Properties predicted by machine learning for materials that may not exist

Calculations on orthorhombic CuCNH2S2 in P2_12_12_1 with ML-r2SCAN yield a m_e* of 1.81 mₑ.
Calculations on monoclinic NiK2GeO4 in C2/m with ML-HSE06 yield an E_form of -1.65 eV per atom.
Calculations on non-crystalline Hf17.4Nb10.7Ti3.5O68.5 with ML-r²SCAN+rVV10 (remark: a learned potential made the glass) yield a gravimetric density of 7.02 g/cc.
With ML-r2SCAN, we obtain for Y-doped Ag at 700 K a GB segregation free energy of -0.39 eV.
With ML-r²SCAN+rVV10, we obtain for amorphous Y60Hf27Mo13 oxide (remark: a learned potential made the glass) a gravimetric density of 6.44 g/cc.
Calculations on the (10-12) surface of Zn in P63/mmc with ML-r2SCAN yield an E_surf of 0.72 J m-2.
Calculations on an Al3Sc (111) coating on KBr (110) with ML-r²SCAN+rVV10 with HSE06 band edges yield a Schottky barrier to the conduction band of 2.11 eV.
With ML-r2SCAN, we obtain for non-crystalline Zn26.6Ga10.6Si4.9In2.2O55.7 (remark: a learned potential made the glass) a static dielectric constant ε_0 of 11.3.
With ML-r2SCAN, we obtain for Ga7Cu in I4/mmm a predicted bandgap energy of 0.00 eV.
With ML-r2SCAN, we obtain for rhombohedral Al2H3F3 in R32 a m_e* of 0.66 mₑ.
Calculations on the SrHfO3–PbZr0.25Ge0.75O3 heterointerface (substrate: KNbO3(001)) with an ML model of a dielectric-dependent hybrid + spin-orbit coupling (remark: this method failed a lab check) yield a conduction band offset (second layer relative to the first layer) of -2.11 eV.
With ML-r²SCAN+rVV10 with HSE06 band edges, we obtain for Cu2SiSe3 (010) covered by Ti3Al (0001) (remark: this method failed a lab check) a Schottky barrier to the conduction band of 0.41 eV.
With ML-r2SCAN, we obtain for cubic HfSFePd in F-43m a plasma frequency of 2.50 eV.
With ML-r2SCAN, we obtain for the AlP (110)–VIr3 interface an interfacial energy of 0.98 J m-2.
Calculations on the tetragonal In5PtSr (113) surface in P4/mmm with ML-r2SCAN yield a work function φ of 3.67 eV.
Calculations on Na2MnAl2Cr2S9 in C2/m with ML-r2SCAN (remark: without LO-TO splitting) yield an ω_max(Γ) of 397 cm-1.
Calculations on tetragonal Co2Lu3B3O12 in P4_2/nmc with ML-r2SCAN yield an electronic part of the relative permittivity at the r²SCAN level of 5.03.
With ML-r²SCAN+rVV10 with HSE06 band edges, we obtain for ZrCoBi (110) covered by Ag (110) (remark: this method failed a lab check) a Schottky barrier to the conduction band of 0.70 eV.
Calculations on amorphous Al69Sb24Ti7 oxide with ML-HSE06 (remark: a learned potential made the glass) yield a predicted band gap including tail states of 4.41 eV.
With ML-r²SCAN+rVV10, we obtain for an Au (001) coating on Al2SiO5 (101) (remark: this method failed a lab check) a W_sep of 0.61 J m-2.
With ML-DD-RSH-CAM, we obtain for a hydrogen interstitial defect (H(i)) in monoclinic Ag3YP2S8 in C2/c (remark: further charges may be stable) a (0/-) thermodynamic transition level above the valence band edge of 2.19 eV.
With an ML model of a dielectric-dependent hybrid + spin-orbit coupling, we obtain for the Ba0.5Pb0.5ZrO3–LaInO3 heterointerface (substrate: KTa0.25Nb0.75O3(001)) (remark: this method failed a lab check) a conduction band offset (second layer relative to the first layer) of 0.55 eV.
With ML-r²SCAN with HSE06's shift, we obtain for non-crystalline Zr24.5Sr13.7Sc2O47.8N12 (remark: a learned potential made the glass; this method failed a lab check) a predicted optical band gap E_g from the Tauc plot of 3.71 eV.
Calculations on a dilute Cu impurity in hexagonal lanthanum (La) in P6_3/mmc with ML-r2SCAN yield a solution energy relative to the elemental solute of 0.44 eV.
With ML-r²SCAN+rVV10, we obtain for the trigonal Cu2Mg2Sr3P4 (01-11) surface in P-3m1 (from the bulk band edges) an IP of 2.97 eV.
Calculations on monoclinic Ga4NaCs3O8 in P2_1 with ML-r2SCAN yield an isotope-pure κ_ph at T = 300 K, averaged over directions (BTE, r2SCAN) of 1.28 W/mK.
Calculations on CdCN2 (01-12) on SnSe2 (0001) with ML-r²SCAN+rVV10 (remark: this method failed a lab check) yield a W_sep of 0.34 J m-2.
With ML-r²SCAN with HSE06's shift, we obtain for non-crystalline Ti14.6Ge7.6Nb6.7Ta2.9O68.3 (remark: a learned potential made the glass; this method failed a lab check) a predicted optical band gap E_g from the Tauc plot of 4.24 eV.
Calculations on amorphous In86Sb14 oxide with ML-r2SCAN (remark: a learned potential made the glass) yield a static dielectric constant ε_0 of 16.1.
With ML-r²SCAN+rVV10 with HSE06 band edges, we obtain for NiAl(110) on TiO2(100) (rutile structure) a Schottky barrier to the conduction band of 0.29 eV.
Calculations on Lu2Si2O7 (010) covered by BaAg5 (10-10) with ML-r²SCAN+rVV10 with HSE06 band edges (remark: this method failed a lab check) yield a Schottky barrier to the conduction band of 2.44 eV.
With ML-r²SCAN+rVV10, we obtain for a neutral S vacancy in SnGeS2 in Pmc21 (S-rich) an energy of formation of 2.30 eV.